## amorphous Ni34Zn34Si32 oxide
ML-r²SCAN+rVV10 results
remark: a learned potential made the glass
formation energy: -2.18 eV atom⁻¹

## amorphous Fe44B27Cu29
ML-DFT (r2SCAN) results
remark: a learned potential made the glass
formation energy: 0.08 eV atom⁻¹

## amorphous As4Ge6S59Te31
ML-r²SCAN+rVV10 results
remark: a learned potential made the glass
formation energy: 0.05 eV atom⁻¹

## amorphous B11Co21Fe68
ML-DFT (r2SCAN) results
remark: a learned potential made the glass
formation energy: 0.06 eV atom⁻¹

## amorphous TiO2-La2O3-HfO2 (19 mol% La2O3 and 19 mol% HfO2, balance TiO2)
ML-r²SCAN+rVV10 results
remark: a learned potential made the glass
formation energy: -3.59 eV atom⁻¹

## amorphous Co55W45
ML-DFT (r2SCAN) results
remark: a learned potential made the glass
formation energy: 0.29 eV atom⁻¹

## amorphous Sn72Al16Y12 oxide
ML-r²SCAN+rVV10 results
remark: a learned potential made the glass
formation energy: -2.18 eV atom⁻¹

## amorphous Si0.81K0.19O1.715
ML-r²SCAN+rVV10 results
remark: a learned potential made the glass
formation energy: -2.91 eV atom⁻¹

## amorphous Al61Si26C13 oxide
ML-r²SCAN+rVV10 results
remark: a learned potential made the glass
formation energy: -3.00 eV atom⁻¹

## amorphous GeO2-Ta2O5-In2O3 (26.6 mol% Ta2O5 and 17.3 mol% In2O3, balance GeO2)
ML-r²SCAN+rVV10 results
remark: a learned potential made the glass
formation energy: -2.27 eV atom⁻¹

## amorphous In44Zn33Zr23 oxide
ML-r²SCAN+rVV10 results
remark: a learned potential made the glass
formation energy: -2.22 eV atom⁻¹

## amorphous Se53Si6Te41
ML-r²SCAN+rVV10 results
remark: a learned potential made the glass
formation energy: 0.03 eV atom⁻¹